Surrogate-model predictions

{"compound": "rock-salt MgO", "system": "Al atom occupying a Mg site next to Cl on the O site", "method": "surrogate HSE06", "complex binding energy with E_F at the valence band's top [eV]": -0.37}